hexagonal Zn$_3$Pd (P6$_3$/mmc, no. 194) by ML-r2SCAN -> shear modulus 38 GPa